Machine-learning estimates, not calculations

β-DyH$_{2}$(111) on top of cubic Li$_{2}$AgSb(110) | estimated r2SCAN+rVV10 (remark: this method failed a lab check: work of separation) | ideal work of separation (W$_{sep}$) 1.2 J/m^2
B1 ThSe(100) on top of hexagonal Cd(10$\bar{1}$1) | estimated r2SCAN+rVV10 | ideal work of separation (W$_{sep}$) 1.4 J/m^2
Fm-3m Rb2Te(110) on Fm-3m Cs2GeF6(110) | estimated r2SCAN+rVV10 | ideal work of separation (W$_{sep}$) 0.5 J/m^2
cubic YH$_{2}$(110) on top of cubic InP(110) | estimated r2SCAN+rVV10 (remark: this method failed a lab check: work of separation) | ideal work of separation (W$_{sep}$) 1.4 J/m^2